Surrogate-model predictions

According to ML-predicted r2SCAN+rVV10, PdCu3 (100) deposited on GeSe (001) (remark: this method failed a lab check: work of separation) has a work of separation of 1.7 J/m².

At the ML-predicted r2SCAN+rVV10 level, Sc5Si3 (10-10) deposited on Ag3Sn (100) shows a work of separation of 2.4 J/m².

According to ML-predicted r2SCAN+rVV10, La (001)/SrMoO4 (112) (remark: this method failed a lab check: a work of adhesion's change between two substrates) has a work of separation of 1.3 J/m².

According to ML-predicted r2SCAN+rVV10, Im-3m Li(111) on P4/mbm Mo3B2(110) has a work of separation of 3.1 J/m².

At the ML-predicted r2SCAN+rVV10 level, Na2S5 (011) deposited on BaMoO4 (101) shows a work of separation of 0.4 J/m².

At the ML-predicted r2SCAN+rVV10 level, P63/mmc MnSb(10-11) on Cmcm Nb2B3(010) shows a work of separation of 3.1 J/m².

At the ML-predicted r2SCAN+rVV10 level, Im-3m Nb(110) on Fd-3m ZnGa2O4(110) (remark: this method failed a lab check: work of separation) shows a work of separation of 3.1 J/m².

According to ML-predicted r2SCAN+rVV10, ScRh3 (111) deposited on As (0001) has a work of separation of 2.5 J/m².

At the ML-predicted r2SCAN+rVV10 level, DyH2 (111) deposited on TiO2 (100) (P4_2/mnm) (remark: this method failed a lab check: work of separation) shows a work of separation of 1.8 J/m².

At the ML-predicted r2SCAN+rVV10 level, Mg2GeO4 (110) deposited on ZnSe (110) shows a work of separation of 1.4 J/m².

At the ML-predicted r2SCAN+rVV10 level, CdTe (110) deposited on RbLaS2 (10-14) shows a work of separation of 0.4 J/m².

At the ML-predicted r2SCAN+rVV10 level, Cmcm YGe(111) on P4/nmm Ta2Se(001) shows a work of separation of 0.7 J/m².

According to ML-predicted r2SCAN+rVV10, SnO2 (101) deposited on RbHoSe2 (10-14) has a work of separation of 0.9 J/m².

At the ML-predicted r2SCAN+rVV10 level, Hf (0001)/V2C (110) (remark: this method has passed no lab check, and failed one on pairs that react) shows a work of separation of 4.2 J/m².

At the ML-predicted r2SCAN+rVV10 level, CuGaSe2 (110) deposited on NaI (110) shows a work of separation of 0.3 J/m².

According to ML-predicted r2SCAN+rVV10, Hf2Ge (112) deposited on hexagonal MoTe2 (0001) (remark: this method failed a lab check: work of separation) has a work of separation of 1.3 J/m².

According to ML-predicted r2SCAN+rVV10, Pm-3m Cu3Au(100) on P-3m1 CaMg2Bi2(10-11) (remark: this method failed a lab check: work of separation) has a work of separation of 1.5 J/m².

According to ML-predicted r2SCAN+rVV10, P41212 TeO2(100) on R-3 CaMgC2O6(10-14) has a work of separation of 0.5 J/m².

At the ML-predicted r2SCAN+rVV10 level, Be (0001)/ε-TaN-type TaN (11−20) (remark: this method has passed no lab check, and failed one on pairs that react) shows a work of separation of 1.9 J/m².

At the ML-predicted r2SCAN+rVV10 level, Fm-3m Pt(100) on Fm-3m YB12(100) shows a work of separation of 5 J/m².

According to ML-predicted r2SCAN+rVV10, PdCoO2 (01-12) deposited on 1T'-MoTe2 (001) has a work of separation of 0.8 J/m².

At the ML-predicted r2SCAN+rVV10 level, Al (100) deposited on CaSO4 (010) (remark: this method failed a lab check: work of separation) shows a work of separation of 0.3 J/m².

At the ML-predicted r2SCAN+rVV10 level, Na (110) deposited on Rb2Te (110) (remark: this method failed a lab check: work of separation) shows a work of separation of 0.3 J/m².

At the ML-predicted r2SCAN+rVV10 level, ZrRh3 (100) deposited on Pd2Ge (10-10) shows a work of separation of 3.8 J/m².